# Neural-network predictions for possibly hypothetical materials (not calculations)

With ML-DFT-r2SCAN, we obtain for largely disordered ScSr on amorphous Al2O3 with 2 O/nm² between them (remark: a learned potential made the glass; this method failed a lab check) an effective work function of the metal on the dielectric of 3.12 eV. Calculations on a SnTi gate electrode on a-HfO2 with ML-DFT-r2SCAN (remark: a learned potential made the glass; this method failed a lab check) yield an effective work function of the metal on the dielectric of 3.77 eV. Calculations on a Co3Sc gate electrode on a-HfSiO4 with ML-DFT-r2SCAN (remark: a learned potential made the glass; this method failed a lab check) yield an effective work function of the metal on the dielectric of 3.91 eV. Calculations on a largely disordered Hf3Ta gate electrode on a-Al2O3, interfacial oxygen 2 nm⁻² with ML-DFT-r2SCAN (remark: a learned potential made the glass; this method failed a lab check) yield an effective work function of the metal on the dielectric of 3.67 eV. With ML-DFT-r2SCAN, we obtain for a crystalline Ir3Ru gate electrode on a-HfSiO4, interfacial oxygen 7 nm⁻² (remark: a learned potential made the glass; this method failed a lab check) an effective work function of the metal on the dielectric of 6.35 eV. Calculations on a V3La gate electrode on a-ZrO2 with ML-DFT-r2SCAN (remark: a learned potential made the glass; this method failed a lab check) yield an effective work function of the metal on the dielectric of 3.59 eV. With ML-DFT-r2SCAN, we obtain for a Re3Co gate electrode on a-ZrO2 (remark: a learned potential made the glass; this method failed a lab check) an effective work function of the metal on the dielectric of 4.31 eV. Calculations on GaHf on amorphous HfO2 with ML-DFT-r2SCAN (remark: a learned potential made the glass; this method failed a lab check) yield an effective work function of the metal on the dielectric of 3.65 eV. With ML-DFT-r2SCAN, we obtain for a CoTa gate electrode on a-HfO2 (remark: a learned potential made the glass; this method failed a lab check) an effective work function of the metal on the dielectric of 3.86 eV. With ML-DFT-r2SCAN, we obtain for a Ta3Mn gate electrode on a-ZrO2 (remark: a learned potential made the glass; this method failed a lab check) an effective work function of the metal on the dielectric of 3.95 eV. Calculations on a crystalline Al3Ti gate electrode on a-Al2O3, interfacial oxygen 4.5 nm⁻² with ML-DFT-r2SCAN (remark: a learned potential made the glass; this method failed a lab check) yield an effective work function of the metal on the dielectric of 3.55 eV. Calculations on a crystalline Hf3Ta gate electrode on a-Al2O3 with ML-DFT-r2SCAN (remark: a learned potential made the glass; this method failed a lab check) yield an effective work function of the metal on the dielectric of 3.67 eV. Calculations on a PtOs gate electrode on a-HfO2 with ML-DFT-r2SCAN (remark: a learned potential made the glass; this method failed a lab check) yield an effective work function of the metal on the dielectric of 4.79 eV. Calculations on a crystalline PtTc gate electrode on a-HfO2, interfacial oxygen 4.5 nm⁻² with ML-DFT-r2SCAN (remark: a learned potential made the glass; this method failed a lab check) yield an effective work function of the metal on the dielectric of 5.33 eV. With ML-DFT-r2SCAN, we obtain for a Ni3Ti gate electrode on a-SiO2 (remark: a learned potential made the glass; this method failed a lab check) an effective work function of the metal on the dielectric of 4.19 eV. With ML-DFT-r2SCAN, we obtain for an AlTc gate electrode on a-Al2O3 (remark: a learned potential made the glass; this method failed a lab check) an effective work function of the metal on the dielectric of 3.95 eV.